Rough figures, taken from calculations and perturbed at random

Q: What does approximate HSE06 give for the Sr-on-Hf substitution and the Lu-on-Hf substitution on neighbouring sites in monoclinic HfO2 (remark: the host may rearrange around Lu_Hf–Sr_Hf(+2); the host may rearrange around Lu_Hf–Sr_Hf(0))?
A: The +2/0 level relative to the VBM is 0.37 eV.